ML estimates for known or invented materials:

When the (011) facet of gadolinium aluminum silicide (Gd₂AlSi₂) (Immm) is calculated with ML-DFT (r2SCAN), the surface energy is 1.20 J/m^2.
We ran ML-DFT (r2SCAN) on ordered K₀.₅Rb₀.₅Mo₂O₄ (P2₁/c) and found that its G is 46.7 GPa.
When Ge₁₂In₄PtTaTe₂₀ (Cm) is calculated with ML-r²SCAN+rVV10, the G is 16.8 GPa.
We ran ML-DFT (PBEsol) on Ti₃Pt₅ intermetallic (P4/mmm) and found that its bulk modulus is 234 GPa.
When zinc platinum chromium oxide (ZnPtCrO₃) (Cm) is calculated with ML-DFT (PBEsol), the resistivity ρ at 300 K is 17.2 μΩ-cm.
When samarium yttrium copper oxide (Sm₃YCu₂O₈) (P4mm) is calculated with ML-DFT (r2SCAN), the me* is 0.84 m_e.
When the (100) facet of hafnium titanium nitride (Hf₂TiN₄) (P4₁22) is calculated with ML-DFT (r2SCAN), the surface energy is 1.71 J/m^2.
We ran ML-DFT (r2SCAN) on Ba₂Au₂Zn₃ intermetallic (C2/m) and found that its bulk modulus is 46.6 GPa.
When Bi₆SiTe₁₀ (R-3m) is calculated with ML-DFT (r2SCAN), the G is 15.7 GPa.
When the (001) facet of calcium tin sulfide (Ca₄SnS₅) (I4/mmm) is calculated with ML-BEEF-vdW, on RPBE's structures, the N adsorption energy (BEEF-vdW) is 2.08 eV.
When AgAsS₂ (C2/c) is calculated with ML-DFT (r2SCAN) (remark: without LO-TO splitting), the maximum zone-center phonon frequency (no LO-TO splitting) is 372 cm⁻¹.
We ran ML-r²SCAN+rVV10 on the Tl(0001)/B-terminated ReB₂(0001) (rhenium diboride type) interface (remark: this method failed a lab check) and found that its work of separation W_sep is 1.01 J/m^2.